Surrogate-model predictions

estimated HSE06 run on wurtzite GaN, Cl on the N site next to interstitial H finished: charge-neutral pair binding energy = 2.13 eV